According to ML-DD-r2SCANH with spin-orbit coupling, NbSnSrRbO$_{6}$ (No. 216) has a difference between the lowest direct and fundamental band gaps (E$_{dir}$ − E$_{g}$) in DD-r2SCANH of 0.008 eV.

According to ML-r2SCAN with HSE06 band edges, Y5Si3 on Ge(001) (remark: this method failed a lab check) has a p-SBH of 0.37 eV.

At the ML-r2SCAN level, Y6ThIr6 (I4mm) shows an ω$_{p}$,max of 4.05 eV.

At the ML-r2SCAN+rVV10 level, CuTeS$_{2}$ (No. 62) (at 300 K) shows a frequency ω at which the normalized cumulative κ$_{L}$ reaches 50% of 33.9 cm-1.

At the ML-r2SCAN level, SnLaSbTeO$_{8}$ (No. 4) (at 300 K) shows a median speed of heat-carrying phonons of 2.50 km/s.

According to ML-r2SCAN, AgDyO2 (Pnma) has a constant-volume specific heat (Cv, 298 K) of 0.277 J/g·K.

According to ML-r2SCAN, the (110) surface plane of Si$_{3}$Ni$_{6}$Hg$_{3}$GeP$_{2}$S$_{18}$ (No. 31) has a half the trace of the surface stress tensor (tensile positive) of 0.19 N/m.

At the ML-r2SCAN level, AgYGe (No. 62) shows a resistivity–mean free path product along the worst axis of 197 ×10⁻¹⁶ Ω m².

At the ML-r2SCAN level, N$_{4}$Pt$_{3}$Ag (No. 166) shows a Young's modulus of 126 GPa.

At the ML-r2SCAN+U level, BaIn$_{2}$F$_{8}$ (No. 15) shows a constant-volume specific heat (Cv, 298 K) of 0.462 J/g·K.

At the ML-r2SCAN level, V$_{9}$Ge$_{4}$Ir$_{2}$Ru$_{9}$ (No. 139) shows an average acoustic velocity of 3.73 km/s.

According to ML-r2SCAN+U shifted to the HSE06 gap, Fe$_{2}$BeK$_{2}$Cl$_{2}$F$_{7}$ (No. 148) has a predicted absorption edge offset above E$_{g}$ of 0.145 eV.

According to ML-r2SCAN shifted to the HSE06 gap, CuAuAs$_{10}$S$_{16}$ (No. 115) has a RI at 589 nm of 3.43.

At the ML-r2SCAN shifted to the HSE06 gap level, Ba2Sr2BeO5 (I-42m) shows an optical absorption edge at 10 μm⁻¹ (direct transitions only) of 5.38 eV.

According to ML-r2SCAN, Pt$_{4}$Rh$_{3}$Sb (No. 139) has a real part of the dielectric constant at a wavelength of 633 nm of -13.6.

At the ML-r2SCAN level, Pt$_{6}$Mo$_{6}$In$_{14}$Mg$_{12}$S$_{3}$ (No. 156) shows a reflectivity at 450 nm of 50.3 %.